# room-temperature ML-estimated α_L for Ag3CI4
value = '20.9 ×10⁻⁶ K⁻¹'